{"formula": "Li₃Bi₂MgO₉", "sg": "R3m, rhombohedral", "xc": "ML-r2SCAN", "sound velocity v_T (shear mode) [km/s]": 2.69}
{"formula": "Sc₂Pt₂Ga", "sg": "P4/mbm, tetragonal", "xc": "ML-r2SCAN", "sound velocity v_T (shear mode) [km/s]": 1.97}
{"formula": "Ti₅WZn₂", "sg": "I4/mmm, tetragonal", "xc": "ML-r2SCAN", "sound velocity v_T (shear mode) [km/s]": 2.65}
{"formula": "Ba₂Ca₂InNi₂", "sg": "P2/m, monoclinic", "xc": "ML-r2SCAN", "sound velocity v_T (shear mode) [km/s]": 1.50}
{"formula": "SrZn₂Al₃", "sg": "P6/mmm, hexagonal", "xc": "ML-r2SCAN", "sound velocity v_T (shear mode) [km/s]": 3.04}
{"formula": "LaPt₂SbP", "sg": "P4/nmm, tetragonal", "xc": "ML-r2SCAN", "sound velocity v_T (shear mode) [km/s]": 1.90}
{"formula": "SrMnP₂Rh₉C", "sg": "P4/mmm, tetragonal", "xc": "ML-r2SCAN", "sound velocity v_T (shear mode) [km/s]": 2.93}
{"formula": "LuNi₃B₂", "sg": "P6/mmm, hexagonal", "xc": "ML-r2SCAN", "sound velocity v_T (shear mode) [km/s]": 3.37}
{"formula": "Ba₄Au₂In", "sg": "I4/mmm, tetragonal", "xc": "ML-r2SCAN", "sound velocity v_T (shear mode) [km/s]": 1.28}
{"formula": "Mg₉TiZn₂Pt₁₀", "sg": "P4/mmm, tetragonal", "xc": "ML-r2SCAN", "sound velocity v_T (shear mode) [km/s]": 2.31}
{"formula": "ZrAuAl", "sg": "Pnma, orthorhombic", "xc": "ML-r2SCAN", "sound velocity v_T (shear mode) [km/s]": 2.71}
{"formula": "Hf2SnN", "sg": "Cccm", "xc": "ML-r2SCAN+rVV10", "sound velocity v_T (shear mode) [km/s]": 2.37}